# ML estimates for possibly hypothetical materials (not calculations)

[ML-r2SCAN meta-GGA] cubic Sn₂₀Au₃Ba₄ (space group Pm3̄n): widest gap in the phonon density of states = 2 cm⁻¹
[ML-r2SCAN meta-GGA] tetragonal CdMg₄O₅ (space group I4/m): widest gap in the phonon density of states = 0 cm⁻¹
[ML-r2SCAN meta-GGA] monoclinic PtScBi₂S₆ (space group P2₁/c): widest gap in the phonon density of states = 9 cm⁻¹
[ML-r2SCAN meta-GGA] orthorhombic perovskite TmLaO₃: widest gap in the phonon density of states = 53 cm⁻¹
[ML-r2SCAN meta-GGA] orthorhombic SnB (space group Cmcm): widest gap in the phonon density of states = 228 cm⁻¹
[ML-r²SCAN+U] tetragonal Cu₄Sm₈Ba₅O₂₁ (space group I4/m): widest gap in the phonon density of states = 3 cm⁻¹
[ML-r2SCAN meta-GGA] rhombohedral Ru₃Ca₆O₁₄ (space group R3m): widest gap in the phonon density of states = 26 cm⁻¹
[ML-r2SCAN meta-GGA] BSb (space group F-43m): widest gap in the phonon density of states = 310 cm⁻¹